ML-DFT-r2SCAN gives Al3SbTe2 in P-3m1 a shear modulus of 15.0 GPa.
ML-DFT-PBEsol predicts that HfPtGa in Pnma has a shear modulus of 61 GPa.
ML-DFT-r2SCAN gives In₃Al₈AsP₁₂ in P1 a shear modulus of 40.1 GPa.
ML-DFT-r2SCAN gives Ti₃Zn₂ in I4/mmm a shear modulus of 52 GPa.
ML-DFT-r2SCAN predicts that Ba₃La₃Ga₇Cu₈Ge₇ in Fmm2 has a shear modulus of 45.9 GPa.
ML-r2SCAN+rVV10 predicts that CaZr2F10 in C2/c has a shear modulus of 20.5 GPa.
ML-DFT-r2SCAN gives Ca₂PuO₅ in C2/c a shear modulus of 43.1 GPa.
ML-r2SCAN+U predicts that Na₂Ni₃P₈O₂₄ in R32 has a shear modulus of 47.1 GPa.
ML-DFT-r2SCAN predicts that Ca₆Ti₃Ta₅N₁₄ in P2/m has a shear modulus of 155 GPa.
ML-DFT-r2SCAN gives Mn2TaAu9 in P1 a shear modulus of 32.6 GPa.
ML-r2SCAN+U predicts that NiCo₃O₈ in Cmc2₁ has a shear modulus of 69 GPa.
ML-DFT-r2SCAN gives Mg₂Rh₂O₇ in Fd3̄m a shear modulus of 85 GPa.
ML-DFT-r2SCAN predicts that LiNiPtSb in P4/nmm has a shear modulus of 32.4 GPa.
ML-DFT-r2SCAN predicts that Ru₂TaO₆ in P4₂/mnm has a shear modulus of 98 GPa.
ML-DFT-r2SCAN predicts that Tl₂Mg₃Cl₈ in R3̄m has a shear modulus of 8.3 GPa.
ML-DFT-r2SCAN predicts that CaIrIn₃Ga in Pmma has a shear modulus of 42.1 GPa.
ML-r2SCAN+U predicts that Cr2Ni14P8N5O35 in Pnma has a shear modulus of 76 GPa.
ML-DFT-r2SCAN gives NdSnSbO6 in P312 a shear modulus of 65 GPa.
ML-DFT-r2SCAN predicts that Ti₅Ge in Cmmm has a shear modulus of 54 GPa.
ML-DFT-r2SCAN gives CaY₅Pd₆ in Immm a shear modulus of 31.5 GPa.
ML-DFT-r2SCAN gives Mn₄HfO₅ in R3̄m a shear modulus of 59 GPa.
ML-DFT-r2SCAN gives ordered Ca₀.₂₅Sr₀.₇₅Cu in P4mm a shear modulus of 16.6 GPa.
ML-DFT-r2SCAN gives tantalum dioxyfluoride in P3₁21 a shear modulus of 83 GPa.
ML-DFT-r2SCAN gives La₃O₄F in P4₁ a shear modulus of 38.1 GPa.